Compound & Symmetry & Functional & Electrical resistivity at 300 K [uOhm cm] \\
\hline
Dy$_2$MgZn$_2$CuRh$_2$ & P-3m1 & ML-r2SCAN meta-GGA & 28.0 \\